Surrogate-model predictions

formula & theory & remark & ideal work of separation [J/m^2] \\
\hline
Pm-3m CoAl(110) on I41/a BaWO4(101) & ML-r2SCAN+rVV10 & this method failed a lab check: work of separation & 0.43 \\
Zr(0001) on Ni2Si(210) (Co2Si structure) & ML-r2SCAN+rVV10 & this method has passed no lab check, and failed one on pairs that react & 4.24 \\
film of orthorhombic LaRh(010) on orthorhombic SrHfO$_3$(101) & ML-r2SCAN+rVV10 & this method failed a lab check: work of separation & 2.33 \\
film of hexagonal TiB$_2$(0001) on tetragonal BaSrTi$_2$O$_6$(100) [perovskite (110)] & ML-r2SCAN+rVV10 & this method failed a lab check: work of separation & 2.86 \\
Pm-3m HoTl(110) on I41/a BaMoO4(101) & ML-r2SCAN+rVV10 & this method failed a lab check: work of separation & 1.01 \\
film of hexagonal Ti(0001) on α-Pt$_2$Si(112) & ML-r2SCAN+rVV10 & - & 4.57 \\
film of cubic NiAl(110) on c-BN(110) & ML-r2SCAN+rVV10 & this method failed a lab check: work of separation & 1.41 \\
film of bcc W(111) on orthorhombic Pt$_3$Ge$_2$(100) & ML-r2SCAN+rVV10 & - & 4.55 \\
film of monoclinic Ni$_3$Sn$_4$(001) on cubic MgPd(100) & ML-r2SCAN+rVV10 & - & 2.72 \\
film of orthorhombic AuSn$_4$(001) on rock-salt NaH(100) & ML-r2SCAN+rVV10 & this method failed a lab check: work of separation & 0.45 \\
film of C40 NbGe$_2$(10$\bar{1}$0) on monoclinic BiVO$_4$(010) & ML-r2SCAN+rVV10 & this method failed a lab check: work of separation & 1.55 \\
film of hexagonal HfB$_2$(0001) on tetragonal PaAs$_2$(001) & ML-r2SCAN+rVV10 & - & 3.35 \\
Au(111) on B-ended ScB2(11−21) (aluminium diboride structure) & ML-r2SCAN+rVV10 & this method has passed no lab check, and failed one on pairs that react & 2.91 \\
film of fcc Pd(111) on fluorite-type PtIn$_2$(111) & ML-r2SCAN+rVV10 & - & 2.72 \\
film of rhombohedral KSmS$_2$(0001) on orthorhombic CrSBr(001) & ML-r2SCAN+rVV10 & - & 0.23 \\
film of La(0001) [P6₃/mmc] on RbLaS₂(0001) [R-3m] & ML-r2SCAN+rVV10 & this method failed a lab check: work of separation & 0.19 \\